Calculated results with some random noise added

| crystal | symmetry | system | functional | transition level below conduction band (+5/+3) [eV] |
|---|---|---|---|---|
| monoclinic HfO2 | P21/c | F on O's site next to N on O's site | approximate DFT-HSE06 | 4.64 |